Output of a DFT surrogate for possibly hypothetical materials (not first-principles results)

With ML-r²SCAN, we obtain for ZrSi2 on ZnO(10-10) an interface energy E_int of -1.49 J/m2.

Calculations on YNi on Si(110), with interfacial La with ML-r²SCAN yield an interface energy E_int of -0.98 J/m2.

Calculations on Ni3Sn4 on BP(110) with ML-r²SCAN yield an interface energy E_int of 1.68 J/m2.

Calculations on Zn on ZnO(000-1) with ML-r²SCAN yield an interface energy E_int of 0.79 J/m2.